## CrMn4Bi2 [P42/mnm]
ML-r²SCAN results
total magnetic moment per atom: 0.062 μ_B/atom